A fitted model's guesses for possibly hypothetical materials (not calculations):

InCu$_{2}$LaBa$_{2}$O$_{7}$ [No. 166] / ML-r2SCAN meta-GGA / m$_{e}$* (∥ ab) 2.79 m_e
CdSiN$_{2}$ [No. 122] / ML-r2SCAN meta-GGA / m$_{e}$* (∥ ab) 0.281 m_e
CaSrBaCl$_{6}$ [No. 164] / ML-r2SCAN meta-GGA / m$_{e}$* (∥ ab) 0.71 m_e
Cd$_{5}$ZrTe$_{5}$SO [No. 156] / ML-r²SCAN+rVV10 / m$_{e}$* (∥ ab) 0.38 m_e
TlKBr$_{2}$ [No. 123] / ML-r²SCAN+rVV10 / m$_{e}$* (∥ ab) 0.32 m_e
PbCu$_{3}$ZnNb$_{4}$O$_{15}$ [No. 164] / ML-r2SCAN meta-GGA / m$_{e}$* (∥ ab) 4.1 m_e
InAsS4 [P-42c] / ML-r²SCAN+rVV10 / m$_{e}$* (∥ ab) 1.00 m_e
HfCs$_{2}$S$_{4}$ [No. 139] / ML-r2SCAN meta-GGA / m$_{e}$* (∥ ab) 0.41 m_e
NiTlNaF$_{6}$ [No. 102] / ML-r²SCAN+U / m$_{e}$* (∥ ab) 0.67 m_e
As$_{2}$Se$_{2}$S [No. 160] / ML-r²SCAN+rVV10 / m$_{e}$* (∥ ab) 0.159 m_e
La3HgGaS7 [P63] / ML-r2SCAN meta-GGA / m$_{e}$* (∥ ab) 1.78 m_e
Mo$_{3}$O$_{2}$S$_{4}$ [No. 156] / ML-r²SCAN+rVV10 / m$_{e}$* (∥ ab) 0.54 m_e
Sc(IO3)3 [P63] / ML-r2SCAN meta-GGA / m$_{e}$* (∥ ab) 1.66 m_e
BiNaSe$_{2}$ [No. 157] / ML-r2SCAN meta-GGA / m$_{e}$* (∥ ab) 0.159 m_e
Co$_{2}$PaHfF$_{12}$ [No. 174] / ML-r²SCAN+U / m$_{e}$* (∥ ab) 46 m_e
MoLi$_{3}$O$_{3}$F$_{3}$ [No. 146] / ML-r2SCAN meta-GGA / m$_{e}$* (∥ ab) 3.7 m_e
Ca$_{5}$OSe$_{4}$ [No. 79] / ML-r²SCAN+rVV10 / m$_{e}$* (∥ ab) 0.48 m_e
Rb4CdV5O15Cl [P4] / ML-r2SCAN meta-GGA / m$_{e}$* (∥ ab) 10.7 m_e
BiSeBr [No. 129] / ML-r²SCAN+rVV10 / m$_{e}$* (∥ ab) 0.176 m_e
U$_{2}$CaO$_{2}$Cl$_{10}$ [No. 149] / ML-r²SCAN+rVV10 / m$_{e}$* (∥ ab) 43 m_e
Cs20KRb3As8 [P63/m] / ML-r²SCAN+rVV10 / m$_{e}$* (∥ ab) 0.32 m_e
AlYSe$_{3}$ [No. 160] / ML-r²SCAN+rVV10 / m$_{e}$* (∥ ab) 0.31 m_e
LaYO3 [R-3] / ML-r2SCAN meta-GGA / m$_{e}$* (∥ ab) 0.65 m_e
Sb$_{2}$Te$_{9}$As$_{2}$Pb$_{3}$ [No. 166] / ML-r²SCAN+rVV10 / m$_{e}$* (∥ ab) 0.161 m_e
V$_{3}$NiRbO$_{9}$ [No. 155] / ML-r²SCAN+U / m$_{e}$* (∥ ab) 5.3 m_e
ZrRb$_{2}$KOF$_{5}$ [No. 107] / ML-r2SCAN meta-GGA / m$_{e}$* (∥ ab) 0.61 m_e
SnCuMgF$_{6}$ [No. 149] / ML-r²SCAN+U / m$_{e}$* (∥ ab) 12.9 m_e
TiSc$_{16}$Ge$_{15}$O$_{56}$ [No. 166] / ML-r2SCAN meta-GGA / m$_{e}$* (∥ ab) 4.3 m_e
GaPSe$_{4}$ [No. 115] / ML-r²SCAN+rVV10 / m$_{e}$* (∥ ab) 0.68 m_e
PaLaBa$_{2}$Te$_{6}$ [No. 146] / ML-r²SCAN+rVV10 / m$_{e}$* (∥ ab) 25.3 m_e
C$_{16}$H$_{39}$NaBi$_{6}$Ge$_{3}$ [No. 146] / ML-r²SCAN+rVV10 / m$_{e}$* (∥ ab) 1.31 m_e
BaSrCl4 [R-3m] / ML-r²SCAN+rVV10 / m$_{e}$* (∥ ab) 0.75 m_e